Estimated by a model fitted to DFT

Compound	Theory	Remark	Work of separation [J/m²]
I4/mcm Ta2Si(211) on Fm-3m LiCl(100)	ML-estimated r²SCAN+rVV10	this method failed a lab check: work of separation	0.42
cubic LaCd(111) on C54 RuAl2(101)	ML-estimated r²SCAN+rVV10	this method failed a lab check: work of separation	2.21